Output of a DFT surrogate for possibly hypothetical materials

Q: What does ML-HSE give for tetragonal F6 Li1 Na1 V1 (P4_2/mnm)?
A: The electronic contribution to the dielectric constant is 2.18.

Q: What does ML-r²SCAN give for tetragonal Al4 Cu1 Mn3 (P4/mmm)?
A: The estimated bandgap energy is 0.00 eV.

Q: What does ML-r²SCAN give for orthorhombic Co1 Li1 O4 Pa1 (Imma)?
A: The average linear thermal expansion coefficient at 300 K is 11.9 ppm/K.

Task: estimate the ML-r²SCAN result for the tetragonal In1 Pt1 Rh1 Sc1 (001) surface (I-4m2).
Answer: WF 4.05 eV

Task: estimate the ML-r²SCAN result for V(O) (q = 0) in cubic Ba1 Nd1 O6 Sb1 Sr1 (F-43m) (under oxygen-rich conditions).
Answer: formation energy E_f 4.61 eV

Task: estimate the ML-r²SCAN result for the (110) surface of HfFeSe (Imma).
Answer: WF 3.80 eV

Q: What does ML-r²SCAN give for monoclinic Mg4 Y3 Zn2 (Cm)?
A: The estimated bandgap energy is 0.00 eV.

Task: estimate the ML-r²SCAN with HSE06's shift result for amorphous Si0.69Al0.31O1.061N0.523 (remark: a learned potential made the glass; this method failed a lab check).
Answer: estimated Tauc gap 5.51 eV

Q: What does an ML model of the study of a defect (r²SCAN+rVV10, against HSE06's band edges) give for Ce(As) in hexagonal As2 Cu1 Rb5 (P6_3/mmc) (remark: further charges may be stable)?
A: The defect formation energy at mid-gap under the most favorable growth conditions is 2.48 eV.

Task: estimate the ML-r²SCAN result for the (100) surface of SiNi4Ge2O2 (Ccc2).
Answer: WF 5.31 eV

Q: What does ML-r²SCAN give for RbPdIr2O6 (Cmmm)?
A: The bulk modulus K is 163 GPa.

Q: What does ML-r²SCAN+rVV10 give for the orthorhombic Cd3 O2 Se1 (110) surface (Cmc2_1)?
A: The ionization energy is 6.06 eV.

Q: What does ML-r²SCAN give for orthorhombic Cr2 In4 Pd9 S6 (Pma2)?
A: The average linear thermal expansion coefficient at 300 K is 13.7 ppm/K.

Q: What does ML-r²SCAN give for the monoclinic O3 Tb2 (001) surface (C2/c) (remark: 4f levels left out)?
A: The ionization energy is 5.97 eV.

Task: estimate the ML-r²SCAN result for the rhombohedral Ba1 O3 Te1 (0001) surface (R-3).
Answer: ionization energy 4.57 eV

Task: estimate the ML-HSE result for Li(Zn) in tetragonal As1 Ba1 F1 Zn1 (P4/nmm) (remark: further charges may be stable).
Answer: (0/-) defect level above the top of the valence band 0.04 eV

Q: What does an ML model of a dielectric-dependent hybrid + SOC give for the Ca0.5Ba0.5HfO3–SrZrO3 heterointerface, strained to CaZr0.75Ti0.25O3 (001) (remark: this method failed a lab check)?
A: The VBO (Ba0.5Ca0.5HfO3 − SrZrO3) is 0.02 eV.

Q: What does ML-r²SCAN with HSE06 band edges give for Sc5Te3 in contact with 3C-SiC (001) (remark: this method failed a lab check)?
A: The barrier height ΦBn is 0.25 eV.

Task: estimate the ML-HSE06, on the structure from r²SCAN result for La21Y3Co8O48 (Cmc21).
Answer: electronic contribution to the dielectric constant 4.40

Task: estimate the ML-r²SCAN+rVV10 result for Pm-3m LaAlO3(100) on I41/a SrMoO4(001) (remark: this method failed a lab check).
Answer: work of separation per unit area 1.55 J m⁻²

Task: estimate the ML-RPBE result for the (100) surface of Re4As5O4 (F-43m).
Answer: ΔE_N (RPBE) 0.96 eV

Task: estimate the ML-r²SCAN result for the (010) surface of RbCuHfSe3 (Cmcm).
Answer: surface energy 0.31 J m⁻²

Q: What does ML-r²SCAN+rVV10 give for SrRuGa3 (Pm-3m)?
A: The bulk modulus K is 90 GPa.

Q: What does ML-r²SCAN give for Sc3CoC4 in contact with α-Ga2O3 (0001)?
A: The interfacial energy γ is -4.38 J m⁻².